Predictions of a model fitted to DFT for known or invented materials (not calculations).

formula; functional; result
Pnma MgB4(101) on Fm-3m Mg2Sn(110); ML-r²SCAN+rVV10 with HSE06 band edges; valence band lineup (MgB₄ measured from Mg₂Sn) 0.15 eV
MgGeN₂ (100) grown on Ag₂SiS₃ (001); ML-r²SCAN+rVV10 with HSE06 band edges; valence band lineup (MgGeN₂ measured from Ag₂SiS₃) -0.48 eV